{"compound": "Hf2ZrMg3N6", "space_group": "C2/m", "method": "ML-r²SCAN", "me* [m_0]": 0.39}
{"compound": "Sc3Hf3H8N3O5", "space_group": "R-3", "method": "ML-r²SCAN+rVV10", "me* [m_0]": 2.18}
{"compound": "C12H18FN", "space_group": "P2_1", "method": "ML-r²SCAN+rVV10", "me* [m_0]": 5.2}
{"compound": "SnRb2Br4Cl2", "space_group": "C2/m", "method": "ML-r²SCAN+rVV10", "me* [m_0]": 0.55}
{"compound": "Al2DyPBr6", "space_group": "Cm", "method": "ML-r²SCAN+rVV10", "me* [m_0]": 1.31}
{"compound": "Cs8TbLu7Te2S14", "space_group": "P1", "method": "ML-r²SCAN+rVV10", "me* [m_0]": 0.58}
{"compound": "OsMgSe4", "space_group": "Pna2_1", "method": "ML-r²SCAN", "me* [m_0]": 1.06}
{"compound": "NaVSO3F4", "space_group": "P21/m", "method": "ML-r²SCAN+U", "me* [m_0]": 27.7}
{"compound": "CaSn2O6H6", "space_group": "R-3", "method": "ML-r²SCAN", "me* [m_0]": 0.96}
{"compound": "Al3ScAsN3O16", "space_group": "I-4", "method": "ML-r²SCAN+rVV10", "me* [m_0]": 8.6}
{"compound": "YScZrO5", "space_group": "P-1", "method": "ML-r²SCAN", "me* [m_0]": 1.48}
{"compound": "Sn5Ni3Ti5Zr3Li8O32", "space_group": "P-1", "method": "ML-r²SCAN+U, without spin-orbit coupling, over all directions", "me* [m_0]": 3.2}
{"compound": "CrTa2O6", "space_group": "C2/c", "method": "ML-r²SCAN+U", "me* [m_0]": 2.33}
{"compound": "SnCu4Ti7Na8O24", "space_group": "Cm", "method": "ML-r²SCAN", "me* [m_0]": 9.9}
{"compound": "Bi4Nb3Sr13N3O10", "space_group": "Pmc2_1", "method": "ML-r²SCAN", "me* [m_0]": 0.90}
{"compound": "RbNa2OF", "space_group": "Pnnm", "method": "ML-r²SCAN", "me* [m_0]": 0.42}
{"compound": "PtFe5Ca9O17", "space_group": "Fmmm", "method": "ML-r²SCAN+U", "me* [m_0]": 2.18}
{"compound": "Ce3Nb3V2O17", "space_group": "P41", "method": "ML-r²SCAN+U", "me* [m_0]": 10.3}
{"compound": "In6Cs2Ge8Te19", "space_group": "Imm2", "method": "ML-r²SCAN+rVV10", "me* [m_0]": 0.45}
{"compound": "C4Na5ON2Br", "space_group": "P-1", "method": "ML-r²SCAN+rVV10", "me* [m_0]": 1.36}
{"compound": "RhAgF4", "space_group": "C2/c", "method": "ML-r²SCAN+rVV10", "me* [m_0]": 2.8}
{"compound": "AlFeBO4", "space_group": "Pnma", "method": "ML-r²SCAN+U", "me* [m_0]": 11.9}
{"compound": "GaTl2AsS4", "space_group": "I-4", "method": "ML-r²SCAN+rVV10", "me* [m_0]": 0.87}
{"compound": "InNa3K2Cl6", "space_group": "C2/m", "method": "ML-r²SCAN+rVV10", "me* [m_0]": 0.94}
{"compound": "C15H18N2O2S", "space_group": "P-1", "method": "ML-r²SCAN", "me* [m_0]": 6.9}
{"compound": "ReLi5O6", "space_group": "C2/m", "method": "ML-r²SCAN", "me* [m_0]": 1.69}
{"compound": "Pd2BiKO6", "space_group": "I4mm", "method": "ML-r²SCAN, without spin-orbit coupling, over all directions", "me* [m_0]": 1.05}
{"compound": "SrN2H14B2", "space_group": "P2_1/m", "method": "ML-r²SCAN+rVV10", "me* [m_0]": 0.94}
{"compound": "In6CrTl3Sc2F18", "space_group": "P-1", "method": "ML-r²SCAN", "me* [m_0]": 0.72}
{"compound": "NpAuFrSe3", "space_group": "Cmcm", "method": "ML-r²SCAN+rVV10", "me* [m_0]": 4.4}
{"compound": "Tl2SeBr6", "space_group": "P-31m", "method": "ML-r²SCAN+rVV10", "me* [m_0]": 0.72}
{"compound": "C8H6INO2", "space_group": "P2_1/c", "method": "ML-r²SCAN+rVV10", "me* [m_0]": 5.8}